# Machine-learning estimates for real and hypothetical materials (not simulated directly)

At the ML-DFT (r2SCAN) level, Ru5WSc2B2 (No. 127) shows a volume of 13 Å³ per atom.

According to ML-DFT (r2SCAN), Al3Ni3SbPd9 (No. 194) has a volume of 14 Å³ per atom.

At the ML-r2SCAN+rVV10 level, monoclinic Tm2C3N6 shows a volume of 12 Å³ per atom.

At the ML-DFT (r2SCAN) level, Te5RuRh4 (No. 123) shows a volume of 21 Å³ per atom.

At the ML-DFT (r2SCAN) level, PdH2 (I4/mmm) shows a volume of 8.8 Å³ per atom.

According to ML-DFT (r2SCAN), SnIr5Si (No. 123) has a volume of 15 Å³ per atom.

At the ML-DFT (r2SCAN) level, Pd9Ni4Sc11 (No. 65) shows a volume of 17 Å³ per atom.

According to ML-DFT (r2SCAN), SnSe (No. 62) has a volume of 28 Å³ per atom.

According to ML-r2SCAN+U+rVV10, SrMo4H4PbO16 (No. 2) has a volume of 13 Å³ per atom.

According to ML-DFT (r2SCAN), TeSc6O3S2 (No. 12) has a volume of 16 Å³ per atom.

According to ML-DFT (r2SCAN), MgSiGe3Ir6 (No. 187) has a volume of 15 Å³ per atom.

At the ML-HSEsol level, In8Be15HgAl8Se32 (No. 81) shows a volume of 22 Å³ per atom.

According to ML-DFT (r2SCAN), Bi2Ba2Se5 (No. 62) has a volume of 32 Å³ per atom.

At the ML-r2SCAN+rVV10 level, ordered HgTe0.4375Se0.125S0.4375 (No. 25) shows a volume of 30 Å³ per atom.

According to ML-DFT (r2SCAN), Zr4C2AuSe (P-6m2) has a volume of 17 Å³ per atom.

At the ML-r2SCAN+rVV10 level, AcNaSe2 (No. 166) shows a volume of 30 Å³ per atom.